Estimates, from a fitted model

# ML-estimated shear modulus μ [GPa]; ML-estimated bulk modulus K [GPa]
V2S9: 10, 16
Ge2SiTi3: 90, 140
Li3SbF8: 26, 41
Al3In3Mo: 52, 80
monoclinic Ti0.06V1.94O5 (C2/c): 43, 80
Y2C2O7: 54, 120
I4/mmm LuCo2Si2: 90, 160
Se2Br2O: 7.0, 13
molybdenum monocarbide: 240, 350
Cs0.3036Na0.0264V2O5: 29, 60
Li0.06Sb0.94: 19, 37
SiC1.017Zr0.009Ti0.006: 170, 210
Ir0.99Rh0.01: 220, 350
Eu2CdMg2: 17, 27
tetragonal EuFe2N1.8P0.2 (I4/mmm): 74, 100
hexagonal Y0.95Zr0.05 (P63/mmc): 25, 42
hexagonal Cs2Cu2SeO6 (P63/mcm): 15, 31
Ag3InNa2: 16, 44
Mo2S: 65, 160
Mg1.99Zn0.01Si0.79Sn0.2Sb0.01: 44, 52
monoclinic iridium triiodide (C2/m): 12, 22
RbBaF3: 17, 38
Sm2GeRh9: 72, 180
Zn2CdF6: 32, 90